These calculated values have been blurred a little, so none is exact

approximate HSE06 gives the 1NN complex of Si occupying one Hf site with one W atom in place of a host Hf atom in m-HfO2 a complex binding energy, Si_Hf(0) + W_Hf(+1) → Si_Hf–W_Hf(+1) of 0.29 eV.
approximate HSE06 gives the nearest-neighbour configuration of substitutional Hf on the Al site and the V_Al defect in 2H-AlN (remark: v_Al can rearrange into a lower defect) a binding energy (positive if they attract) (Hf_Al(+1) + v_Al(0) → Hf_Al–v_Al(+1)) of 0.3 eV.
approximate HSE06 gives a F interstitial paired with a F_i interstitial in 4H-SiC (remark: the host may rearrange around F_i–F_i(+2)) a complex binding energy for total charge +2 of 1.73 eV.
approximate HSE06 gives the Ti_Zr-F_i complex in baddeleyite (ZrO2) (remark: Ti_Zr–F_i(+1) can rearrange into a lower defect; Ti_Zr–F_i(+1) is lower with its parts further apart; the host may rearrange around Ti_Zr–F_i(+1); a lower state of Ti_Zr–F_i(+1) may be missing; Ti_Zr–F_i can rearrange into a lower defect; F_i(+1) can rearrange into a lower defect; F_i can rearrange into a lower defect) a binding energy of the complex formed via Ti_Zr(0) + F_i(+1) → Ti_Zr–F_i(+1) of -0.39 eV.